hexagonal Zr6CoBi2 (space group No. 189) | ML-DFT-r2SCAN | mean sound speed 2.99 km/s
Sc7PtRh24Au16 (space group Pmma) | ML-DFT-r2SCAN | states at the Fermi level 0.72 per eV per atom
Mg3Te2Se (space group Cc) | an ML model of an independent-particle absorption spectrum (r2SCAN, shifted to HSE06's gap) | birefringence at 589 nm 0.0044
BaAg2SnF8 (space group P2/m) | ML-DFT-r2SCAN | highest longitudinal phonon frequency at gamma 572 cm-1